Machine-learning estimates, not calculations

| crystal | functional | remark | work of separation [J/m^2] |
|---|---|---|---|
| V3Ge(100) (Pm-3n)/TiSi2(010) (Cmcm) | ML-predicted r2SCAN+rVV10 | - | 3.7 |
| Fm-3m Cu(111) on I-42d AgAlSe2(101) | ML-predicted r2SCAN+rVV10 | this method failed a lab check: work of separation | 1.38 |
| Pm-3m HoMg(110) on F-43m AlSb(110) | ML-predicted r2SCAN+rVV10 | this method failed a lab check: work of separation | 1.74 |
| HfH2(101) (I4/mmm)/Nb6C5(11-1) (C2/m) | ML-predicted r2SCAN+rVV10 | - | 3.21 |